Estimated by a model fitted to DFT

monoclinic Nb2Se (001) on top of cubic SrHg (100)
functional: estimated r²SCAN+rVV10
work of interfacial separation: 1.3 J/m2

cubic LiBr (110) on top of orthorhombic MoO3 (100)
functional: estimated r²SCAN+rVV10
work of interfacial separation: 0.3 J/m2

hexagonal MgB2 (10-10) on top of rhombohedral RbSmO2 (0001)
functional: estimated r²SCAN+rVV10
remark: this method failed a lab check: work of separation
work of interfacial separation: 0.5 J/m2

CsCl-type YbPd (110) on top of trigonal SrMg2Bi2 (0001)
functional: estimated r²SCAN+rVV10
remark: this method failed a lab check: work of separation
work of interfacial separation: 1.4 J/m2

trigonal TiS2 (0001) on top of tetragonal Ba2CaWO6 (101)
functional: estimated r²SCAN+rVV10
work of interfacial separation: 0.6 J/m2

tetragonal Ba3SiO5 (001) on top of tetragonal KAlF4 (001)
functional: estimated r²SCAN+rVV10
work of interfacial separation: 1 J/m2

rhombohedral CaMgC2O6 (10-14) on top of cubic Li3Sb (111)
functional: estimated r²SCAN+rVV10
work of interfacial separation: 0.9 J/m2

orthorhombic Ba3P4 (010) on top of rhombohedral CaCN2 (11-20)
functional: estimated r²SCAN+rVV10
work of interfacial separation: 0.9 J/m2